Surrogate-model predictions for real and hypothetical materials

| crystal | space group | method | index of refraction at 589 nm |
|---|---|---|---|
| B4CO4 | I-4 | ML-r²SCAN shifted to the HSE06 gap | 1.88 |
| Sb2OSe2 | Cmc21 | ML-r²SCAN+rVV10 shifted to the HSE06 gap | 4.75 |